Surrogate-model predictions

ML-predicted hybrid DFT (HSE06) run on 4H-SiC, fluorine–antimony defect pair (F_i–Sb_C) finished: binding energy E_b (> 0 is attractive) for Sb_C[1+] + F_i[1−] ⇌ (Sb_C–F_i)[0] = 0.88 eV
ML-predicted hybrid DFT (HSE06) run on β-Si3N4, zinc–boron defect pair (ZnSi–BSi) finished: binding energy E_b (> 0 is attractive) for B_Si[0] + Zn_Si[1−] ⇌ (B_Si–Zn_Si)[1−] = 0.7 eV
ML-predicted hybrid DFT (HSE06) run on h-BN, phosphorus–lanthanum defect pair (PB–LaB) finished: binding energy E_b (> 0 is attractive) for La_B[0] + P_B[1+] ⇌ (La_B–P_B)[1+] = 0.86 eV
estimated hybrid DFT (HSE06) run on sapphire (Al2O3), manganese–hafnium defect pair (Mn_i–Hf_Al) finished: binding energy E_b (> 0 is attractive) for Hf_Al[1+] + Mn_i[2+] ⇌ (Hf_Al–Mn_i)[3+] = -0.71 eV
ML-hybrid DFT (HSE06) run on HfSiO4 (I41/amd), Zr on Hf's site next to a vacancy of Si finished: binding energy E_b (> 0 is attractive) for Zr_Hf[0] + V_Si[4−] ⇌ (Zr_Hf–V_Si)[4−] = 0.35 eV
estimated hybrid DFT (HSE06) run on HfO2 (Pca21), Al on Hf's site next to Cd on Hf's site finished: binding energy E_b (> 0 is attractive) for neutral defects = 1.16 eV
ML-estimated hybrid DFT (HSE06) run on GaN, iron–boron defect pair (Fe_i–B_Ga) finished: binding energy E_b (> 0 is attractive) for B_Ga[0] + Fe_i[2+] ⇌ (B_Ga–Fe_i)[2+] = 1.29 eV
ML-predicted hybrid DFT (HSE06) run on cubic ZnS, manganese–bromine defect pair (Mn_i–Br_S) finished: binding energy E_b (> 0 is attractive) for Br_S[1+] + Mn_i[0] ⇌ (Br_S–Mn_i)[1+] = 0.25 eV
ML-predicted hybrid DFT (HSE06) run on β-Ga2O3, oxygen–cadmium defect pair (O_i–Cd_Ga) finished: binding energy E_b (> 0 is attractive) for Cd_Ga[0] + O_i[1+] ⇌ (Cd_Ga–O_i)[1+] = 0.54 eV
ML-predicted hybrid DFT (HSE06) run on monoclinic ZrO2 (P2_1/c), tin–tin defect pair (SnZr–SnZr) finished: binding energy E_b (> 0 is attractive) for Fermi level at the conduction band minimum = -0.48 eV
ML-predicted hybrid DFT (HSE06) run on Si, nitrogen–palladium defect pair (N_i–Pd_Si) finished: binding energy E_b (> 0 is attractive) for Pd_Si[0] + N_i[0] ⇌ (Pd_Si–N_i)[0] = 1.4 eV
ML-hybrid DFT (HSE06) run on bixbyite In2O3 (Ia-3), chlorine–scandium defect pair (Cl_i–Sc_In) finished: binding energy E_b (> 0 is attractive) for Fermi level at the conduction band minimum = 0.36 eV
estimated hybrid DFT (HSE06) run on α-quartz SiO2 (P3_221), niobium–carbon defect pair (NbSi–CSi) finished: binding energy E_b (> 0 is attractive) for Fermi level at the conduction band minimum = 1.28 eV
estimated hybrid DFT (HSE06) run on 2H-WSe2, niobium–calcium defect pair (NbW–CaW) finished: binding energy E_b (> 0 is attractive) for Fermi level at the valence band maximum = 0.54 eV
ML-hybrid DFT (HSE06) run on alpha-quartz GeO2, hafnium–carbon defect pair (HfGe–CGe) finished: binding energy E_b (> 0 is attractive) for C_Ge[0] + Hf_Ge[0] ⇌ (C_Ge–Hf_Ge)[0] = 0.51 eV
ML-predicted hybrid DFT (HSE06) run on ordered Hf0.5Zr0.5O2 (Pc), phosphorus–iron defect pair (PZr–FeZr), an ordered alloy finished: binding energy E_b (> 0 is attractive) for neutral defects = 3.86 eV
surrogate hybrid DFT (HSE06) run on cubic BAs (F-43m), cadmium–carbon defect pair (CdB–CAs) finished: binding energy E_b (> 0 is attractive) for C_As[1−] + Cd_B[0] ⇌ (C_As–Cd_B)[1−] = 0.89 eV